Estimated by a model fitted to DFT

I4/mmm VNi3(112) on Pm-3n Nb3Pt(110) was studied in surrogate r2SCAN+rVV10, where its interface separation energy equals 4.6 J m⁻².
Within surrogate r2SCAN+rVV10, GaAs(110) on top of LaOS(111) is found to have an interface separation energy of 0.5 J m⁻².
ScPt(110) on top of LaH2(110) was studied in surrogate r2SCAN+rVV10, where its interface separation energy equals 1.4 J m⁻².
Within surrogate r2SCAN+rVV10, MgSc2S4(110) on top of B6P(10-11) is found to have an interface separation energy of 1.2 J m⁻².
Pd(001) on B-ended ZrB2(0001) (aluminium diboride structure) was studied in surrogate r2SCAN+rVV10 (remark: this method has passed no lab check, and failed one on pairs that react), where its work of interfacial separation per unit area equals 4.8 J m⁻².
Within surrogate r2SCAN+rVV10, VNi3(112) on top of Ni3Sn4(100) is found to have an interface separation energy of 3.2 J m⁻².
Within surrogate r2SCAN+rVV10, P4mm BaTiO3(110) on I-42d AgGaSe2(110) is found to have an interface separation energy of 1 J m⁻².
CoSi2(110) on top of HfS3(001) was studied in surrogate r2SCAN+rVV10 (remark: this method failed a lab check: work of separation), where its interface separation energy equals 1.3 J m⁻².
Fm-3m Ag(100) on Pnma CsPbBr3(010) was studied in surrogate r2SCAN+rVV10 (remark: this method failed a lab check: work of separation), where its interface separation energy equals 0.7 J m⁻².
Nb(110) on top of ZnTe(100) was studied in surrogate r2SCAN+rVV10 (remark: this method failed a lab check: work of separation), where its interface separation energy equals 1.8 J m⁻².
Fm-3m KBr(110) on P-4m2 CdZnTe2(100) [zincblende (110)] was studied in surrogate r2SCAN+rVV10, where its interface separation energy equals 0.5 J m⁻².
Within surrogate r2SCAN+rVV10, TaN(11-20) [P-6m2] on top of LaS(100) is found to have an interface separation energy of 2.2 J m⁻².